{"formula": "TiCu3(1 1 4) surface", "sg": "I4/mmm", "xc": "an ML model of the study of adsorption in HSE06 (starting from r2SCAN's structures)", "hydrogen adsorption energy calculated with the HSE06 hybrid functional [eV]": -0.75}
{"formula": "BaIr2Ge2", "sg": "I4/mmm", "case": "(001) surface", "xc": "ML-r²SCAN", "energy of fluorine adsorption with the regularized-restored SCAN (r²SCAN) functional [eV]": -2.07}
{"formula": "Ce4Mn2O(1 0 0) surface", "sg": "I4/mmm", "xc": "ML-RPBE", "DFT (RPBE) adsorption energy for N* [eV]": -2.32}
{"formula": "nickel ferrite(1 1 0) surface", "sg": "Fd-3m", "xc": "ML-RPBE", "DFT (RPBE) adsorption energy for N* [eV]": 1.38}
{"formula": "Hf2InN(10-12) surface", "sg": "P6_3/mmc", "xc": "ML-RPBE", "DFT (RPBE) adsorption energy for H* [eV]": -1.00}
{"formula": "MgIrAl2", "sg": "Cmcm", "case": "(010) surface", "xc": "ML-RPBE", "*OOH adsorption energy ΔE from RPBE [eV]": 2.20}
{"formula": "ordered Hf0.75Zr0.25N(3 2 1) surface", "sg": "Pm-3m", "xc": "an ML model of the study of adsorption in HSE06+D4 (starting from r2SCAN's structures)", "adsorption energy ΔE_S calculated with HSE06+D4 [eV]": -2.57}
{"formula": "YV6Ge6(1 0 3) surface", "sg": "Immm", "xc": "ML-RPBE", "DFT (RPBE) adsorption energy for H* [eV]": -0.68}